Properties predicted by machine learning for possibly hypothetical materials.

When Sr6As3N (P21/c) is calculated with ML-DD-r2SCANH with spin-orbit coupling, the DD-r2SCANH minimum direct gap minus fundamental gap is 0.007 eV.

We ran ML-HSE06 on lithium metaborate (LiBO2) (I-42d, no. 122) and found that its Δn is 0.013.